Machine-learning estimates for real and hypothetical materials.

ML-r2SCAN+rVV10 with HSE06 band edges run on Zr(0001)–1L-GeSe interface (remark: this method failed a lab check) finished: n-type barrier height = 1.1 eV
ML-r2SCAN+rVV10 with HSE06 band edges run on monolayer PbI2 on ZrSiSe (remark: this method failed a lab check) finished: n-type barrier height = 0.7 eV
ML-r2SCAN+rVV10 with HSE06 band edges run on PdTe2–1L-Bi2Se3 interface (remark: this method failed a lab check) finished: n-type barrier height = -0.6 eV
ML-r2SCAN+rVV10 with HSE06 band edges run on Ru(11-20)–1L-WSSe (Se side down) interface (remark: this method failed a lab check) finished: n-type barrier height = 1.0 eV